Machine-learning estimates for known or invented materials (not simulated directly).

## Cu₆In₇VO₁₈ in Pna2₁, orthorhombic
ML-r2SCAN+U shifted to the HSE06 gap results
n at 589 nm: 2.2

## NbRb₂Cl₆ in P1, triclinic
ML-r2SCAN+rVV10 shifted to the HSE06 gap results
n at 589 nm: 1.9

## C₆H₁₀CuCl in P4₁, tetragonal
ML-r2SCAN+rVV10 shifted to the HSE06 gap results
n at 589 nm: 1.7

## Rb2ZrIn2SBr14 in C2/m
ML-r2SCAN+rVV10 shifted to the HSE06 gap results
n at 589 nm: 2.1

## LiTa2SbTe5 in R3
ML-r2SCAN shifted to the HSE06 gap results
n at 589 nm: 4.1

## Sn₉Ba₃Se₄S₈ in Cm, monoclinic
ML-r2SCAN+rVV10 shifted to the HSE06 gap results
n at 589 nm: 4.0

## MgTa₂P₂O₈F₂ in P1, triclinic
ML-r2SCAN+U shifted to the HSE06 gap results
n at 589 nm: 1.9

## SnTeS₃ in Pnma, orthorhombic
ML-r2SCAN shifted to the HSE06 gap results
n at 589 nm: 4.3

## C₁₂H₁₈N₆O in C2/c, monoclinic
ML-r2SCAN+rVV10 shifted to the HSE06 gap results
n at 589 nm: 1.8

## Cu₃Ca₂O₅ in Cmmm, orthorhombic
ML-r2SCAN shifted to the HSE06 gap results
n at 589 nm: 2.6

## MoFe₃Tl₂Gd₂O₁₂ in P1̄, triclinic
ML-r2SCAN+U shifted to the HSE06 gap results
n at 589 nm: 2.6

## SrAl₂O₄ (strontium aluminate) in R3̄m, rhombohedral
ML-r2SCAN+rVV10 shifted to the HSE06 gap results
n at 589 nm: 1.6